Estimated by a model fitted to DFT

P21/c MoO2(100) on P6/mmm YCu5(0001)
functional: estimated r2SCAN+rVV10
work of separation (WoS): 2.2 J m⁻²

film of Ti<sub>3</sub>Al (0001) (P6<sub>3</sub>/mmc) on AlB<sub>2</sub> (0001) (P6/mmm)
functional: estimated r2SCAN+rVV10
work of separation (WoS): 6.1 J m⁻²

film of TaS<sub>3</sub> (10-2) (P2<sub>1</sub>/m) on TaNi<sub>3</sub> (100) (Pmmn)
functional: estimated r2SCAN+rVV10
work of separation (WoS): 2.1 J m⁻²

film of Ni<sub>2</sub>In<sub>3</sub> (10-10) (P-3m1) on TbHg (100) (Pm-3m)
functional: estimated r2SCAN+rVV10
work of separation (WoS): 2.9 J m⁻²

film of NiCl<sub>2</sub> (0001) (R-3m) on Sr<sub>2</sub>NBr (0001) (R-3m)
functional: estimated r2SCAN+rVV10
work of separation (WoS): 0.2 J m⁻²

film of AlGaAs<sub>2</sub> (001) (P-4m2) [zincblende (100)] on ZnIn<sub>2</sub>Se<sub>4</sub> (100) (I-4)
functional: estimated r2SCAN+rVV10
work of separation (WoS): 0.7 J m⁻²

film of Ta (111) (Im-3m) on W<sub>2</sub>C (010) (Pbcn)
functional: estimated r2SCAN+rVV10
work of separation (WoS): 6.1 J m⁻²

film of TiSi<sub>2</sub> (001) (Fddd) on Ni (100) (Fm-3m)
functional: estimated r2SCAN+rVV10
work of separation (WoS): 5.1 J m⁻²

film of ZrTe<sub>2</sub> (0001) (P-3m1) on InGaO<sub>3</sub> (0001) (P6<sub>3</sub>/mmc)
functional: estimated r2SCAN+rVV10
remark: this method failed a lab check: work of separation
work of separation (WoS): 0.3 J m⁻²

film of WC (10-10) (P-6m2) on Mg<sub>2</sub>GeO<sub>4</sub> (110) (Fd-3m)
functional: estimated r2SCAN+rVV10
remark: this method failed a lab check: work of separation
work of separation (WoS): 1.4 J m⁻²

I4/mmm Pt2Si(112) on Fm-3m Ag(111)
functional: estimated r2SCAN+rVV10
work of separation (WoS): 2.4 J m⁻²

Pm-3n V3Ge(110) on C2/m Pt3Si(110)
functional: estimated r2SCAN+rVV10
work of separation (WoS): 5.3 J m⁻²

Immm K2PtS2(001) on P63/mmc MoTe2(0001)
functional: estimated r2SCAN+rVV10
work of separation (WoS): 0.3 J m⁻²

film of SrTe (100) (Fm-3m) on GaSe (0001) (P-6m2)
functional: estimated r2SCAN+rVV10
work of separation (WoS): 0.3 J m⁻²

Cmcm VB(010) on Fd-3m CoCr2O4(100)
functional: estimated r2SCAN+rVV10
remark: this method failed a lab check: work of separation
work of separation (WoS): 4 J m⁻²

film of TlCl (110) (Pm-3m) on CaTiO<sub>3</sub> (001) (Pnma)
functional: estimated r2SCAN+rVV10
work of separation (WoS): 0.8 J m⁻²

film of LaGa<sub>2</sub> (10-11) (P6/mmm) on BaZnF<sub>4</sub> (010) (Cmc2<sub>1</sub>)
functional: estimated r2SCAN+rVV10
remark: this method failed a lab check: work of separation
work of separation (WoS): 0.7 J m⁻²

film of GaP (100) (F-43m) on LiOH (001) (P4/nmm)
functional: estimated r2SCAN+rVV10
work of separation (WoS): 0.4 J m⁻²

film of LaN (100) (Fm-3m) on BaTe (100) (Fm-3m)
functional: estimated r2SCAN+rVV10
work of separation (WoS): 0.5 J m⁻²

film of SiO<sub>2</sub> (100) (P4<sub>3</sub>2<sub>1</sub>2) on SrMg<sub>2</sub>As<sub>2</sub> (0001) (P-3m1)
functional: estimated r2SCAN+rVV10
work of separation (WoS): 2.7 J m⁻²

film of Mo<sub>5</sub>Si<sub>3</sub> (110) (I4/mcm) on CsCl (110) (Pm-3m)
functional: estimated r2SCAN+rVV10
remark: this method failed a lab check: work of separation
work of separation (WoS): 0.6 J m⁻²

film of Cr<sub>5</sub>B<sub>3</sub> (001) (I4/mcm) on YP (100) (Fm-3m)
functional: estimated r2SCAN+rVV10
work of separation (WoS): 3.5 J m⁻²

film of LaMg (111) (Pm-3m) on YZn (111) (Pm-3m)
functional: estimated r2SCAN+rVV10
work of separation (WoS): 2.2 J m⁻²

film of SrSn (111) (Cmcm) on Rh (111) (Fm-3m)
functional: estimated r2SCAN+rVV10
work of separation (WoS): 2.6 J m⁻²

film of TiSe<sub>2</sub> (0001) (P-3m1) on NdAlO<sub>3</sub> (0001) (R-3c)
functional: estimated r2SCAN+rVV10
remark: this method failed a lab check: work of separation
work of separation (WoS): 0.4 J m⁻²

film of WC (10-11) (P-6m2) on BaSnO<sub>3</sub> (100) (Pm-3m)
functional: estimated r2SCAN+rVV10
remark: this method failed a lab check: work of separation
work of separation (WoS): 2.9 J m⁻²

film of ThSe (100) (Fm-3m) on CuInTe<sub>2</sub> (001) (I-42d)
functional: estimated r2SCAN+rVV10
remark: this method failed a lab check: work of separation
work of separation (WoS): 1.3 J m⁻²

TiAl (101) bonded to TaN-terminated Ta<sub>2</sub>N (10−11) (ε-Fe2N type)
functional: estimated r2SCAN+rVV10
remark: this method has passed no lab check, and failed one on pairs that react
interfacial cleavage energy: 3.1 J m⁻²

Pnma PtSi(011) on I-42m Ag2ZnSnS4(103)
functional: estimated r2SCAN+rVV10
remark: this method failed a lab check: work of separation
work of separation (WoS): 1.4 J m⁻²

film of TiN (100) (Fm-3m) on LiGa (110) (Fd-3m)
functional: estimated r2SCAN+rVV10
work of separation (WoS): 1.2 J m⁻²

film of BaZnO<sub>2</sub> (01-12) (P3<sub>1</sub>21) on AuBr (001) (P4<sub>2</sub>/ncm)
functional: estimated r2SCAN+rVV10
work of separation (WoS): 0.4 J m⁻²

film of BeTe (100) (F-43m) on BaTe<sub>2</sub> (101) (I4/mcm)
functional: estimated r2SCAN+rVV10
work of separation (WoS): 0.8 J m⁻²